Properties predicted by machine learning (not first-principles results).

crystal  functional  remark  ideal work of separation [J/m2]
Na(100) [Im-3m] on a TiO2(110) [P4_2/mnm] substrate  ML-r2SCAN+rVV10  this method failed a lab check  1.43
Nb(100) [Im-3m] on a SnO2(101) [P4_2/mnm] substrate, fit 2  ML-r2SCAN+rVV10  this method failed a lab check  4.44
Fm-3m TiN(100) on Cmce LaOS(111)  ML-r2SCAN+rVV10  this method failed a lab check  1.05
NiB(010) [Cmcm] on a Te(10-10) [P3_121] substrate, fit 2  ML-r2SCAN+rVV10  this method failed a lab check  1.07
CaBr2(010) [Pnnm] on an Al2O3(01-12) [R-3c] substrate  ML-r2SCAN+rVV10  this method failed a lab check  0.69
P63/mmc WS2(0001) on P63mc CdSe(11-20), fit 4  ML-r2SCAN+rVV10  this method failed a lab check  0.23
Fd-3m LaPt2(110) on C2/m Al2O3(100)  ML-r2SCAN+rVV10  this method failed a lab check  0.91
CuAlS2(110) [I-42d] on a CoSi2(110) [Fm-3m] substrate, fit 4  ML-r2SCAN+rVV10  this method failed a lab check  1.61
Co(111) [Fm-3m] on an YB6(111) [Pm-3m] substrate  ML-r2SCAN+rVV10  this method failed a lab check  3.11
MgAs4(101) [P4_12_12] on a LuN(100) [Fm-3m] substrate  ML-r2SCAN+rVV10  this method failed a lab check  0.85
Ta2B(001) [I4/mcm] on a Ba2OTe(001) [P4/nmm] substrate  ML-r2SCAN+rVV10  this method failed a lab check  1.00
Fm-3m NaCl(110) on P63mc BeO(11-20), fit 3  ML-r2SCAN+rVV10  this method failed a lab check  0.35
HoMg(110) [Pm-3m] on a CuAu3(100) [Pm-3m] substrate  ML-r2SCAN+rVV10  this method failed a lab check  3.48
Rh2P(100) [Fm-3m] on a Ta3N5(110) [Cmcm] substrate  ML-r2SCAN+rVV10  this method failed a lab check  2.73
Hf2N2S(0001) [P-3m1] on an Y6WO12(10-11) [R-3] substrate, fit 3  ML-r2SCAN+rVV10  this method failed a lab check  1.87
Na(110) [Im-3m] on a PbSe(100) [Fm-3m] substrate  ML-r2SCAN+rVV10  this method failed a lab check  0.63